Estimates for ideal, clean interfaces

[ML-r²SCAN+rVV10] AgScO₂(0001) with a BP(111)B overlayer: work of interfacial separation = 1.87 J/m2
[ML-r²SCAN+rVV10] FeNi₃(110) with a BaNb₄O₆(100) overlayer: work of interfacial separation = 3.52 J/m2
[ML-r²SCAN+rVV10] BaSnO₃(100) with a V₂MoO₈(010) overlayer: work of interfacial separation = 1.17 J/m2
[ML-r²SCAN+rVV10] KBiS₂(101̄4) with a NiAs(101̄0) overlayer (remark: this method failed a lab check: work of separation): work of interfacial separation = 0.45 J/m2
[ML-r²SCAN+rVV10] NaMgAs(101) with a SrF₂(110) overlayer: work of interfacial separation = 0.89 J/m2
[ML-r²SCAN+rVV10] LaMg(100) with a Ga(111) overlayer: work of interfacial separation = 2.72 J/m2
[ML-r²SCAN+rVV10] Imm2 Cu2SnTe3(010) on Fm-3m PbSe(110) (remark: this method failed a lab check: work of separation): work of interfacial separation = 0.71 J/m2
[ML-r²SCAN+rVV10] C2/m NbAs2(10-1) on Fm-3m DyH2(111): work of interfacial separation = 1.71 J/m2
[ML-r²SCAN+rVV10] CaTiO₃(001) with a MgO₂H₂(0001) overlayer: work of interfacial separation = 0.54 J/m2
[ML-r²SCAN+rVV10] LiZn(111) with a PtSb(101̄0) overlayer: work of interfacial separation = 1.61 J/m2
[ML-r²SCAN+rVV10] I41/a CaWO4(101) on Pna21 ZnSiN2(120): work of interfacial separation = 1.19 J/m2
[ML-r²SCAN+rVV10] AlGaAs₂(112) [zincblende (110)] with a Nb₃B₄(001) overlayer (remark: this method failed a lab check: work of separation): work of interfacial separation = 2.72 J/m2
[ML-r²SCAN+rVV10] BaNb₂O₆(010) with a cubic GeTe(100) overlayer: work of interfacial separation = 0.48 J/m2
[ML-r²SCAN+rVV10] AlB2-type YSi₂(112̄0) with a MoC(101̄0) overlayer: work of interfacial separation = 2.78 J/m2
[ML-r²SCAN+rVV10] Ac₂O₃(011̄1) with a K₂PtS₂(011) overlayer: work of interfacial separation = 0.65 J/m2
[ML-r²SCAN+rVV10] HoMg(100) with a NbO(100) overlayer: work of interfacial separation = 2.86 J/m2